According to ML-r²SCAN+U, monoclinic Ag2BiNiO6 (space group P21/c, no. 14) has a formation enthalpy of -0.6 eV/atom.
At the ML-r²SCAN+U level, tetragonal Ba3Ti2Fe2Ag2O11 (space group I-4, no. 82) shows a shear modulus μ of 30 GPa.